Q: What does ML-r²SCAN give for the dilute limit of Pd doping in Ga (space group Pm-3n, no. 223)?
A: The heat of solution from its element is -1.0 eV.

Q: What does ML-r²SCAN give for RbPrO2 (11-26) (space group R-3m, no. 166)?
A: The surface energy is 0.6 J/m2.

Q: What does ML-HSE06 + spin-orbit coupling give for the junction between In0.1875Al0.125Ga0.6875As and InP (substrate: Al0.0625Ga0.9375As(001)) (remark: this method failed a lab check)?
A: The electron barrier from the first layer into the second is -0.1 eV.

Task: estimate the ML-r²SCAN with HSE06's shift result for amorphous Se49As35Hf16 (remark: a learned potential made the glass; this method failed a lab check).
Answer: estimated Tauc gap 1.6 eV

Q: What does ML-HSE give for In2GaPSe3 (space group Cm, no. 8)?
A: The estimated band gap is 1.2 eV.

Q: What does ML-HSE give for Mn2Bi2TeSO12 (space group Cc, no. 9)?
A: The estimated band gap is 2.9 eV.

Q: What does ML-r²SCAN give for amorphous W63B34Ta3 (remark: a learned potential made the glass; the modulus is about 15% above a fully relaxed glass's)?
A: The Young's modulus is 292 GPa.

Task: estimate the ML-GGA-PBEsol result for rock-salt NpSe.
Answer: resistivity at 300 K 18 μΩ cm

Task: estimate the ML-r²SCAN result for Zr2Cu2As3 (10-11) (space group R-3m, no. 166).
Answer: adsorption energy of H2O by r2SCAN -0.8 eV

Task: estimate the ML-r²SCAN result for Nb2PdB2 (space group Cmmm, no. 65).
Answer: formation energy -0.7 eV/atom

Task: estimate the ML-r²SCAN result for Ti2FeRu5B2 (100) (space group P4/mbm, no. 127).
Answer: surface energy 3.0 J/m2

Q: What does ML-HSE06 + spin-orbit coupling give for the junction between Hg0.5Zn0.0625Mg0.4375S0.4375Te0.5625 and Hg0.1875Mg0.8125Se0.875Te0.125 (substrate: GaSb(110)) (remark: this method failed a lab check)?
A: The electron barrier from the first layer into the second is 0.3 eV.

Task: estimate the ML-r²SCAN result for Mg5GaB3Au (space group R3m).
Answer: formation energy -0.2 eV/atom

Task: estimate the ML-r²SCAN+rVV10 with HSE06 band edges result for substitutional antimony on the selenium site (Sb_Se) in Sr2GaAlSe5 (space group Cmc2_1, no. 36) (in the growth limit that most favours this defect) (remark: further charges may be stable).
Answer: formation energy with Fermi level in mid gap 1.6 eV

Q: What does ML-r²SCAN with HSE06's shift give for amorphous Te88Ge12 (remark: a learned potential made the glass; this method failed a lab check)?
A: The estimated Tauc gap is 0.5 eV.

Task: estimate the ML-r²SCAN+rVV10 with HSE06 band edges result for monolayer WS2 on As(01-12) (remark: this method failed a lab check).
Answer: electron barrier 0.7 eV

Task: estimate the ML-r²SCAN and r²SCAN+rVV10 result for Y2Ge2O7 (space group P2_1/m, no. 11).
Answer: static dielectric constant 10

Task: estimate the ML-r²SCAN result for a neutral vacancy on the oxygen sublattice (V_O) in weberite Ca2Sb2O7 (in the oxygen-rich limit).
Answer: formation energy 3.7 eV

Q: What does ML-r²SCAN+rVV10 with HSE06 band edges give for 1L-GeS contacted by ZrC (100) (remark: this method failed a lab check)?
A: The electron barrier is 1.2 eV.

Q: What does ML-r²SCAN+rVV10 give for C15H10Cl2O (space group P-1, no. 2)?
A: The electron effective mass is 6 m_e.

Task: estimate the ML-r²SCAN result for BaSr6O(AsO4)4 (space group R-3m, no. 166).
Answer: static dielectric constant 13

Q: What does ML-r²SCAN+D3 give for amorphous Te56Si35S7Ga2 (remark: a learned potential made the glass)?
A: The formation energy is -0.1 eV/atom.

Q: What does ML-HSE give for RaOsF6 (space group R-3m, no. 166)?
A: The estimated band gap is 2.3 eV.

Q: What does ML-r²SCAN give for Ca9Zr6Al6SiGe2O36 (space group P1)?
A: The shear modulus is 85 GPa.